Estimates, from a fitted model

Columns: ML-estimated formation enthalpy [eV/atom]; ML-estimated characteristic Debye temperature [kelvin]; ML-estimated highest phonon frequency [wavenumbers]; ML-estimated thermal conductivity λ [W/(m K)]
FeBi₃: 0.10, 136, 150, 4.86
Rb2SnBr5.29I0.71: -1.4, 122, 220, 0.463
SiTi3: -0.52, 436, 360, 11.6
Hf0.9Zr0.1N0.82: -1.8, 437, 560, 19.8
PRb4Ga(MoO4)2: -2.1, 279, 960, 1.66
Co₂NiAu: 0.06, 309, 250, 68
Rb2GeCl6: -1.7, 166, 340, 0.91
K₂NaErCl₆: -2.4, 217, 290, 1.12